Surrogate-model predictions

| crystal | functional | remark | W_sep [J/m2] |
|---|---|---|---|
| TaB(001) deposited on PdTe(10-11) | ML-r²SCAN+rVV10 | - | 2.85 |
| Ca2SiO4(110) deposited on Te3SeO8(001) | ML-r²SCAN+rVV10 | - | 0.68 |
| CaMg2As2(0001) deposited on CdF2(111) | ML-r²SCAN+rVV10 | - | 1.02 |
| Pm(0001) deposited on MgBr2(0001) | ML-r²SCAN+rVV10 | this method failed a lab check: work of separation | 0.73 |
| Pt2Ge3(100) deposited on Mn2Au(103) | ML-r²SCAN+rVV10 | - | 2.49 |
| NbAu2(11-20) deposited on LaNi2(100) | ML-r²SCAN+rVV10 | - | 3.36 |
| CuAu(101) on top of RuSi(110) | ML-r²SCAN+rVV10 | this method has passed no lab check, and failed one on pairs that react | 2.54 |
| KBiS2(11-20) deposited on RbErO2(0001) | ML-r²SCAN+rVV10 | - | 0.26 |
| TaSi2(0001) deposited on IrSi(101) | ML-r²SCAN+rVV10 | - | 3.54 |
| HfGe2(001) deposited on Hf5Te4(110) | ML-r²SCAN+rVV10 | - | 1.73 |
| Yb(100) deposited on LiCl(100) | ML-r²SCAN+rVV10 | this method failed a lab check: work of separation | 0.44 |
| SmRh(111) deposited on Cd(0001) | ML-r²SCAN+rVV10 | - | 2.13 |
| TmAu(110) deposited on Zr3GeO8(001) | ML-r²SCAN+rVV10 | this method failed a lab check: work of separation | 2.41 |
| Ag(110) deposited on MgF2(100) | ML-r²SCAN+rVV10 | this method failed a lab check: work of separation | 0.35 |
| Pnma Pt2Ge3(001) on Pnma Ca2Sn(001) | ML-r²SCAN+rVV10 | this method failed a lab check: work of separation | 1.73 |
| P63/mmc Ti2InN(10-10) on I41md NbAs(103) | ML-r²SCAN+rVV10 | - | 1.65 |
| BaZrO3(100) deposited on Se(10-10) | ML-r²SCAN+rVV10 | - | 0.52 |
| In(110) deposited on Zr(0001) | ML-r²SCAN+rVV10 | - | 2.56 |
| body-centered cubic W(111) deposited on β-Co(111) | ML-r²SCAN+rVV10 | - | 5.03 |
| Ag3Sn(001) deposited on Ba2PCl(10-14) | ML-r²SCAN+rVV10 | this method failed a lab check: work of separation | 1.02 |
| P4/mbm V3B2(201) on Fm-3m PbS(110) | ML-r²SCAN+rVV10 | this method failed a lab check: work of separation | 2.47 |
| TaB2(10-12) deposited on RbLuSe2(0001) | ML-r²SCAN+rVV10 | this method failed a lab check: work of separation | 0.48 |
| PdSi(011) deposited on FePd(101) | ML-r²SCAN+rVV10 | - | 2.97 |
| Ti2AlC(0001) deposited on BP(111)B | ML-r²SCAN+rVV10 | this method failed a lab check: work of separation | 4.11 |
| Nb2GaC(0001) deposited on ilmenite-type CaSnO3(10-14) | ML-r²SCAN+rVV10 | this method failed a lab check: work of separation | 2.61 |
| LaGaO3(001) deposited on SrTa2O6(100) | ML-r²SCAN+rVV10 | - | 2.56 |
| ScAl3(111) deposited on WC(10-10) | ML-r²SCAN+rVV10 | - | 3.54 |
| YAg(111) deposited on PrB6(111) | ML-r²SCAN+rVV10 | - | 2.06 |
| I4/mcm Ni2B(101) on Cmcm NiB(110) | ML-r²SCAN+rVV10 | - | 4.17 |
| CoPt(001) deposited on PbSe(100) | ML-r²SCAN+rVV10 | this method failed a lab check: work of separation | 2.03 |
| Fd-3m NdPt2(110) on P21/c Ca3WO6(010) | ML-r²SCAN+rVV10 | this method failed a lab check: work of separation | 2.01 |
| Pt3Sn(111) on top of BeO(11−20) | ML-r²SCAN+rVV10 | this method failed a lab check: a work of adhesion's change between two substrates | 0.58 |